{"compound": "LaWB4", "space_group": "Cmmm", "system": "neutral missing B atom, μ_B at the B-rich limit", "method": "ML-r²SCAN", "E_form [eV]": 2.6}
{"compound": "Bi25O35(AsO4)", "space_group": "P1", "method": "ML-r²SCAN", "compression modulus [GPa]": 42}
{"compound": "TiNi14Zn", "space_group": "P4/mmm", "system": "paired Ti-on-Ni and Ni-on-Ti antisites, charge: 0", "method": "ML-r²SCAN", "antisite pair formation energy (nearby sites) [eV]": 0.2}
{"compound": "Ir (110)–single-layer TiS3 interface", "method": "ML-r2SCAN+rVV10", "energy per unit area to separate the interface into unrelaxed slabs [J/m²]": 3.1}
{"compound": "bilayer Zr5As2Te4", "method": "ML-r2SCAN+rVV10", "remark": "this method failed a lab check", "ideal work of separation [J/m²]": 0.38}
{"compound": "HgMoO2(TeO3)2", "space_group": "C2/m", "method": "ML-r2SCAN+rVV10", "hole effective mass mp* [m₀]": 2.4}
{"compound": "Ta2C (0001) (P-3m1)/La2Si2O7 (001) (P21/c) interface", "method": "ML-r2SCAN+rVV10 with HSE06 band edges", "remark": "this method failed a lab check", "n-type Schottky barrier height [eV]": 2.7}
{"compound": "Cs2Ca2(CO3)3", "space_group": "R3", "method": "ML-r²SCAN", "static εr": 7}